A machine-learned model estimated all of the following values to approximate the stated functional; they are not calculations or measurements. Some random noise has been added.

We report the surrogate HSE06 defect binding energy (pair and separate parts all uncharged, positive means bound) for the nearest-neighbour configuration of the B_Si substitutional defect and the Sr-on-Si substitution in SiGe, ordered as zinc blende (the real alloy is random) as 0.9 eV.
[surrogate r2SCAN] The dopant segregation energy for WSi2 on Ge(001) with the Pd_i defect at the interface (remark: an idealized interface) is about -2.1 eV.
At the surrogate r2SCAN level, the relaxed work of separation (cost per unit area of detaching the film, with the impurity on the more favourable face) for FeB-type HfSi(210) coated with Al3Sc(111), with a sheet density of 4.7e14 B atoms per cm² at the boundary (remark: not checked against measurements) is 2.1 J/m².
The segregation energy per atom (most stable interface position minus a position inside the semiconductor) that surrogate r2SCAN assigns to the F interstitial at the plane of contact between LaSe and SiGe(001) (remark: an idealized interface) is about -2.1 eV.
The relaxed work of separation that surrogate r2SCAN+rVV10 assigns to the Ag(111)-on-W2C(101) (ζ-Fe2N structure) interface carrying an amount of O equivalent to 0.17 ML (remark: this method has passed no lab check, and failed one on pairs that react) is 1.5 J/m².
